Machine-learning estimates, not calculations

{"compound": "monoclinic hafnium dioxide", "system": "complex of a substitutional K impurity at the Hf site and a substitutional Ta impurity at the Hf site", "method": "ML-estimated HSE06 hybrid DFT", "binding energy Eb for (K_Hf-Ta_Hf)•• from K_Hf• + Ta_Hf• (positive if bound) [eV]": 0}
{"compound": "ZnSe", "space_group": "F-43m", "system": "In migration by the interstitial mechanism, zinc-blende, charge +1", "method": "ML-predicted r2SCAN meta-GGA", "migration barrier [eV]": 0.97}
{"compound": "low quartz (silicon dioxide)", "system": "complex of a substitutional Sn impurity at the Si site and a Si-site vacancy", "method": "estimated HSE06 hybrid DFT", "binding energy Eb for (Sn_Si-V_Si)′′′′ from Sn_Si× + V_Si′′′′ (positive if bound) [eV]": 1.31}
{"compound": "SnO2", "space_group": "P42/mnm", "system": "Fe migration by the interstitial mechanism, rutile, charge +3", "method": "ML-predicted r2SCAN meta-GGA", "migration barrier [eV]": 0.54}